Estimates for ideal, clean interfaces

P63/mmc Tc(10-10) covered by P63/mmc Mg(0001) by ML-estimated r²SCAN+rVV10 -> work of separation per unit area 2.9 J/m2
I-43d Y2C3(110) covered by Fm-3m Ir(110) by ML-estimated r²SCAN+rVV10 -> work of separation per unit area 4.22 J/m2